# Values estimated by a neural network for possibly hypothetical materials

La2Ni2Si (space group Immm)
functional: ML-DFT (r2SCAN)
ε2^inter(0.75 eV): 38.6

cubic TcIr7 (space group No. 225)
functional: ML-DFT (r2SCAN)
ε2^inter(0.75 eV): 77

VRh8Ga2 (space group C2/m)
functional: ML-DFT (r2SCAN)
ε2^inter(0.75 eV): 95

HfCo2InAl4 (space group I4/mmm)
functional: ML-DFT (r2SCAN)
ε2^inter(0.75 eV): 32.5